Output of a DFT surrogate for known or invented materials:

[ML-r²SCAN] Al5K2NaS9 [P21, monoclinic]: E_form = -1.42 eV per atom
[ML-r²SCAN] V2PbBaO8 [C2/m, monoclinic]: shear modulus of elasticity = 24.8 GPa
[ML-r²SCAN] Sb3Ta deposited on a-HfO2, with 7 O/nm² at the interface (remark: a learned potential made the glass; this method failed a lab check): eWF = 4.83 eV
[ML-r2SCAN+U, with HSE06's ε∞] SnRaF5 [C2/c, monoclinic]: static k value = 9.3
[an ML model of a dielectric-dependent hybrid + SOC] Ba0.5Pb0.5TiO3/Ba0.5Pb0.5SnO3 heterojunction, coherently strained to (001)-oriented YScO3 (remark: this method failed a lab check): ΔE_c (Ba0.5Pb0.5SnO3 relative to Ba0.5Pb0.5TiO3) = -0.16 eV
[ML-r²SCAN] BiBa2PO6 (10-11) surface [R-3, rhombohedral], from the bulk band edges: valence band maximum below the vacuum level = 3.61 eV
[ML-r2SCAN+rVV10] Pd(001) bonded to rock salt-type LiCl(001) (remark: this method failed a lab check): work of separation = 0.63 J/m^2
[ML-r2SCAN+rVV10] amorphous As30Ge34Se36 (remark: a learned potential made the glass): Young's modulus E = 29.9 GPa
[ML-DD-RSH-CAM] SnO2 [P42/mnm], S on O's site (remark: further charges may be stable): ε(+/0) − E_v = 1.93 eV
[ML-r2SCAN+rVV10] non-crystalline SiAlTeON (20.4 at.% Si, 11.4 at.% Al, 7.4 at.% Te, 37.1 at.% O and 23.7 at.% N) (remark: a learned potential made the glass): mass density = 3.53 g/cm³
[ML-GW (G0W0 from r2SCAN)] Cs2SrYHfAsO4 [P4/nmm]: estimated bandgap energy = 2.54 eV
[ML-r²SCAN] K2CuVSe2S2 [P-1]: E_form = -1.12 eV per atom
[ML-r²SCAN] Ir3Sn4AgZn5 (010) surface [P2/m, monoclinic]: surface energy σ = 1.05 J/m^2
[ML-r²SCAN] non-crystalline As–Se (19 at.% As and 81 at.% Se) (remark: a learned potential made the glass): dielectric constant κ (static) = 9.5
[ML-HSEsol] Ga3Ca2O6 [I-43m, cubic]: estimated bandgap energy = 1.82 eV
[ML-r2SCAN+rVV10] Mg5CBi2 [P-3m1, trigonal]: estimated bandgap energy = 0.00 eV
[ML-GGA-PBEsol] NbBiO [P4/nmm, tetragonal]: estimated bandgap energy = 0.00 eV
[ML-r2SCAN+U] Li5V3Cr2P6O25 [Ibam]: conduction-band effective mass = 17.5 m₀
[ML-r²SCAN] Sr2O(MoO4) [C2/m], (20-1) surface, from the bulk band edges: valence band maximum below the vacuum level = 5.76 eV
[ML-r2SCAN+rVV10] Re(0001) bonded to Ti-terminated 211 MAX-type Ti2AlN(0001) (remark: this method failed a lab check): work of separation = 5.72 J/m^2
[ML-r2SCAN+rVV10] C22H42 [P-3m1], temperature: 300: r2SCAN-BTE orientationally averaged lattice thermal conductivity at room temperature in the isotopically pure limit = 3.02 W m⁻¹ K⁻¹
[ML-r2SCAN with hybrid band edges] a-Dy0.9Hf0.1O1.13N0.28–GaN interface (remark: a learned potential made the glass; this method failed a lab check; 4f levels left out): ΔE_c (Dy0.9Hf0.1O1.13N0.28 relative to GaN) = 1.12 eV
[ML-r2SCAN+rVV10 with HSE06 band edges] Pt(110) [Fm-3m]/TeO2(110) [P41212] stack (remark: this method failed a lab check): Schottky barrier Φ_n = 2.27 eV
[ML-r²SCAN] crystalline YPdC2 deposited on a-Al2O3 (remark: a learned potential made the glass): unrelaxed W_sep = 2.29 J/m^2
[ML-DD-RSH-CAM] Ca3CoMnO6 [R-3c], interstitial Mn (remark: further charges may be stable): ε(0/-) − E_v = 4.09 eV
[ML-r2SCAN+rVV10 with HSE06 band edges] Cu3Sn(100) [Pmmn]/RuSe2(100) [Pa-3] stack (remark: this method failed a lab check): Schottky barrier Φ_n = -0.10 eV
[ML-HSE] TlCuCsTe3 [P4cc, tetragonal]: estimated bandgap energy = 0.00 eV
[ML-HSE] GaUF6 [Imm2, orthorhombic]: estimated bandgap energy = 3.22 eV
[ML-r²SCAN] Ir3Lu2Si (10-11) surface [R-3m, rhombohedral]: work function φ = 3.30 eV
[ML-HSE06 + SOC] GaAs0.1875Sb0.8125/In0.375Al0.5Ga0.125Sb heterojunction, coherently strained to (001)-oriented GaSb (remark: this method failed a lab check): ΔE_c (In0.375Al0.5Ga0.125Sb relative to GaAs0.1875Sb0.8125) = 0.62 eV
[ML-HSE] Zr10BSb6 [P-31m, trigonal]: estimated bandgap energy = 0.00 eV
[ML-r²SCAN] Zr [P63/mmc, hexagonal], dilute limit of Y doping: enthalpy of dissolution of the solute from its elemental form = 0.35 eV